# Learned estimates of DFT results for real and hypothetical materials

Calculations on CoGaGe in R-3m with ML-DFT-r2SCAN yield an ω_p of 5.14 eV.